Machine-learning estimates, not calculations

Formula, Space group, Case, Theory, Result
monoclinic ZrO2, -, nearest-neighbor pair of a S_O substitution and Al replacing a Zr atom, estimated HSE06, binding energy associated with Al_Zr(-1) + S_O(+4) → Al_Zr–S_O(+3) 3.21 eV
α-quartz SiO2, P3221, complex of a single Ca atom replacing Si and the Ga-on-Si substitution at nearest-neighbour separation, ML-predicted HSE06, fixed-charge binding energy (q = -2) -0.22 eV